Wherever a method is named below, the value is a machine-learned estimate of what it would give, not a calculation or measurement. Some random noise has been added.

According to ML-HSE06 hybrid DFT, the pair binding energy for neutral defects (positive = bound) for the Cr<sub>Ga</sub>-Cl<sub>N</sub> complex in alpha-gallium nitride equals about 1.19 eV.
For the binding energy for neutral defects (positive = bound) for fluorine incorporated on the phosphorus sublattice next to tin incorporated on the gallium sublattice in 3C-gallium(III) phosphide, the ML-HSE06 hybrid DFT value is 1.11 eV.
Using ML-r2SCAN meta-GGA, we find that the dopant segregation energy (positive if the dopant prefers the semiconductor interior to every interface site) for As on the Ge sublattice at the junction of Yb and Ge(110) (remark: an idealized interface) is -1.79 eV.
The binding energy (positive if they attract) (between neutral defects) that ML-HSE06 hybrid DFT assigns to Nb on Ge's site next to interstitial Ru in diamond-cubic Ge (Fd-3m) is about 1.9 eV.
